Compound  Symmetry  Functional  CB spin splitting [meV]
TlInF$_{4}$  #140  ML-r²SCAN with spin–orbit coupling  0.0
RhAsS  #29  ML-r²SCAN with spin–orbit coupling  9.8
C$_{13}$H$_{17}$NO$_{4}$S  #4  ML-r²SCAN with spin–orbit coupling  0.0
Na$_{3}$TlCe$_{2}$Se$_{6}$  #12  ML-r²SCAN with spin–orbit coupling  0.0
NaSc₂NpO₈  C2/m, no. 12  ML-r²SCAN with spin–orbit coupling  0.0
C8H10S4  P21/c  ML-r²SCAN with spin–orbit coupling  0.0
KNaMgO$_{2}$  #15  ML-r²SCAN with spin–orbit coupling  0.0
Ag$_{2}$KNa$_{2}$ReO$_{6}$  #12  ML-r²SCAN with spin–orbit coupling  0.0
Cs$_{4}$Rb$_{2}$Ti$_{2}$Pb$_{3}$S$_{3}$O$_{20}$  #15  ML-r²SCAN with spin–orbit coupling  0.0
C$_{12}$H$_{24}$AgF$_{3}$O$_{6}$  #12  ML-r²SCAN with spin–orbit coupling  0.0
Rb$_{2}$KAlO$_{3}$  #12  ML-r²SCAN with spin–orbit coupling  0.0
Sc$_{2}$CuPO$_{4}$  #4  ML-r²SCAN with spin–orbit coupling  0.0
NaCs$_{2}$ScCl$_{6}$  #14  ML-r²SCAN with spin–orbit coupling  0.0
Tl$_{2}$(HF$_{2}$)F  #71  ML-r²SCAN with spin–orbit coupling  0.0
K$_{5}$AgP$_{2}$  #194  ML-r²SCAN with spin–orbit coupling  0.0
PbCdI₂Br₂  C2/m, no. 12  ML-r²SCAN with spin–orbit coupling  0.0
Rb$_{4}$Li$_{2}$Er$_{3}$Cl$_{15}$  #14  ML-r²SCAN with spin–orbit coupling  0.0
Sr$_{2}$Mg$_{3}$ZnSn$_{2}$Se$_{8}$  #8  ML-r²SCAN with spin–orbit coupling  14.6
AgPb$_{21}$Se$_{14}$IF$_{14}$  #2  ML-r²SCAN with spin–orbit coupling  0.0
Cs$_{6}$Li$_{4}$Ca$_{3}$CdAsBr$_{21}$  #4  ML-r²SCAN with spin–orbit coupling  1.6
Zn$_{2}$BaF$_{6}$  #15  ML-r²SCAN with spin–orbit coupling  0.0
Se9H10O4  P1  ML-r²SCAN with spin–orbit coupling  4.8
Na$_{11}$TiP$_{5}$  #8  ML-r²SCAN with spin–orbit coupling  0.1
CsInCl$_{4}$  #15  ML-r²SCAN with spin–orbit coupling  0.0
RbPb$_{2}$PuCl$_{8}$  #47  ML-r²SCAN with spin–orbit coupling  0.0
Hg4GeSe6  Cc  ML-r²SCAN with spin–orbit coupling  0.4
AgMnF₃  R3̄, no. 148  ML-r²SCAN with spin–orbit coupling  0.0
C$_{5}$H$_{3}$BrO$_{3}$Te  #33  ML-r²SCAN with spin–orbit coupling  1.8
Ba$_{8}$SnBi$_{3}$Sb  #14  ML-r²SCAN with spin–orbit coupling  0.0
AlBF$_{4}$  #31  ML-r²SCAN with spin–orbit coupling  0.0
Ba$_{2}$CePoO$_{6}$  #148  ML-r²SCAN with spin–orbit coupling  0.0
RbUSe$_{2}$Cl  #11  ML-r²SCAN with spin–orbit coupling  0.0